These calculated values have been blurred a little, so none is exact

Formula	Space group	System	Theory	Remark	Result
TaC	Fm3̄m	interstitial H (Hᵢ) diffusion, rock-salt	approximate r²SCAN	-	migration barrier (in all three dimensions) 1.08 eV
rhombohedral LaAlO3	R-3c	F on O's site next to a vacancy of La	approximate HSE06	-	binding energy (positive if they attract) (F_O(+1) + v_La(+1) → F_O–v_La(+2)) 0.33 eV
α-quartz SiO₂	-	nearest-neighbor V(O)–Al(Si) pair	approximate HSE06	-	binding energy (positive if they attract) (Al_Si(-1) + v_O(0) → Al_Si–v_O(-1)) -0.03 eV
In₂O₃	Ia3̄	In-vacancy-assisted migration of In-site Ga, bixbyite, 3- charge state	approximate HSE06	-	migration barrier (in all three dimensions) 1.49 eV
C	Fd3̄m	interstitial H (Hᵢ) diffusion, diamond-cubic, 1+ charge state	approximate r²SCAN	-	migration barrier (in all three dimensions) 0.29 eV
hexagonal La2O3	P-3m1	Al on La's site next to Sr on La's site	approximate HSE06	-	transition level above valence band (0/-1) 1.24 eV
cubic Y2O3	Ia-3	N on O's site next to Si on Y's site	approximate HSE06	-	transition level above valence band (0/-2) 4.94 eV
rutile TiO₂	P4₂/mnm	nearest-neighbor F(O)–Al(Ti) pair	approximate HSE06	sensitive to the host's soft mode	binding energy (positive if they attract) (Al_Ti(0) + F_O(+1) → Al_Ti–F_O(+1)) 0.24 eV
AlN	-	nearest-neighbor Mg(Al)–Mg(Al) pair	approximate HSE06	-	transition level above valence band (+1/0) -0.36 eV
4H-SiC	-	nearest-neighbor Si(C)–Ge(Si) pair	approximate HSE06	Ge_Si–Si_C(0) can rearrange into a lower defect	binding energy (positive if they attract) (between neutral defects) -0.07 eV
ZnO	-	Sn(Zn)	approximate HSE06	-	transition level above valence band (+2/+1) 2.16 eV
ZnSe	-	nearest-neighbor V(Zn)–In(Zn) pair	approximate HSE06	the host may rearrange around In_Zn–v_Zn(+1)	binding energy (positive if they attract) (In_Zn(+1) + v_Zn(0) → In_Zn–v_Zn(+1)) 0.63 eV
TiN	Fm-3m	Au migration by the vacancy mechanism, rock-salt, on Ti's site, paired with a vacancy of Ti	approximate r²SCAN	-	migration barrier (in all three dimensions) 4.27 eV
CuAu-I ordered InGaAs2	P-4m2	Sn on In's site next to interstitial H, an ordered alloy	approximate HSE06	-	binding energy (positive if they attract) (Sn_In(+1) + H_i(+1) → Sn_In–H_i(+2)) -0.53 eV
InP	-	nearest-neighbor V(P)–V(In) pair	approximate HSE06	v_In–v_P(+2) can rearrange into a lower defect; at or just beyond a band edge in HSE06	transition level above valence band (+2/+1) -0.41 eV
Si₂N₂O	Cmc2₁	interstitial Ge (Geᵢ) diffusion, orthorhombic, neutral charge state	approximate r²SCAN	-	migration barrier (along [0 0 1]) 0.62 eV
Sc₂O₃	Ia3̄	interstitial Be (Beᵢ) diffusion, bixbyite, 2+ charge state	approximate r²SCAN	-	migration barrier (in all three dimensions) 1.19 eV
GaN	-	nearest-neighbor Si(Ga)–C(Ga) pair	approximate HSE06	-	binding energy (positive if they attract) (Fermi level at the valence band's top) -0.36 eV
beta-Ga2O3	C2/m	Cl on O's site next to Si on Ga's site	approximate HSE06	-	binding energy (positive if they attract) (Fermi level at mid-gap) -0.97 eV
monoclinic HfO₂	P2₁/c	nearest-neighbor Hᵢ–Zr(Hf) pair	approximate HSE06	-	binding energy (positive if they attract) (Fermi level at the host's own trapped hole's level) -0.22 eV
zircon-type HfSiO₄	-	nearest-neighbor La(Hf)–La(Hf) pair	approximate HSE06	-	binding energy (positive if they attract) (La_Hf(0) + La_Hf(+1) → La_Hf–La_Hf(+1)) -0.03 eV
alpha-Al₂O₃	-	nearest-neighbor Zr(Al)–Cl(O) pair	approximate HSE06	some electrons of Cl_O–Zr_Al(-3) may be the host's own; the host may rearrange around Cl_O(-1)	binding energy (positive if they attract) (Cl_O(-1) + Zr_Al(-1) + e⁻ → Cl_O–Zr_Al(-3)) 0.93 eV
zinc-blende ZnS	-	nearest-neighbor Na(Zn)–Na(Zn) pair	approximate HSE06	-	transition level below conduction band (0/-2) 2.09 eV
YF3	Pnma	Fe migration by the interstitial mechanism, orthorhombic, charge +3, unpaired electrons: 5	approximate r²SCAN	-	migration barrier (along [0 1 0]) 1.39 eV
monoclinic ZrO₂	P2₁/c	nearest-neighbor Fᵢ–N(O) pair	approximate HSE06	N_O–F_i(+4) can rearrange into a lower defect; the host may rearrange around N_O–F_i(+4); N_O–F_i(+3) can rearrange into a lower defect; the host may rearrange around N_O–F_i(+3); N_O–F_i can rearrange into a lower defect	transition level above valence band (+4/+3) 0.69 eV
alpha-quartz GeO2	P3121	Si on Ge's site next to a vacancy of Ge	approximate HSE06	Si_Ge–v_Ge(-4) may not be converged; Si_Ge–v_Ge can rearrange into a lower defect; v_Ge(-4) may not be converged; v_Ge can rearrange into a lower defect	binding energy (positive if they attract) (Si_Ge(0) + v_Ge(-4) → Si_Ge–v_Ge(-4)) -0.4 eV
GaAs	-	nearest-neighbor C(As)–C(As) pair	approximate HSE06	-	binding energy (positive if they attract) (between neutral defects) -1.31 eV
diamond cubic Si	Fd-3m	Al on Si's site next to In on Si's site	approximate HSE06	-	binding energy (positive if they attract) (Al_Si(-1) + In_Si(0) + h⁺ → Al_Si–In_Si(0)) 0.83 eV
ZnTe	F-43m	Mg migration by the interstitial mechanism, zinc-blende, charge +2	approximate r²SCAN	-	migration barrier (in all three dimensions) 0.8 eV
Cu₂O	Pn3̄m	interstitial Co (Coᵢ) diffusion, cuprite, 1+ charge state, unpaired electrons: 2	approximate r²SCAN	The search reached its limit of time before it had tried every likely hop, so a lower path is likelier than usual	migration barrier (in all three dimensions) 0.26 eV
AlAs	-	nearest-neighbor V(Al)–Be(Al) pair	approximate HSE06	Be_Al–v_Al can rearrange into a lower defect; v_Al can rearrange into a lower defect	binding energy (positive if they attract) (Be_Al(-1) + v_Al(-1) → Be_Al–v_Al(-2)) -0.15 eV
MgO	Fm-3m	F on O's site next to Ga on Mg's site	approximate HSE06	-	transition level above valence band (+2/0) 4.74 eV